# Predictions of a model fitted to DFT for known or invented materials

We ran ML-r2SCAN+rVV10 on CdTe(100) [F4̄3m] on a ZnSe(110) [F4̄3m] substrate (remark: this method failed a lab check) and found that its work of separation per unit area is 0.3 J/m².